* ScSSe [P4/nmm, no. 129]: ML-r2SCAN+rVV10 bulk modulus 79 GPa
* CsY3Ta2Te2O16 [P2/c, no. 13]: ML-r²SCAN bulk modulus 95 GPa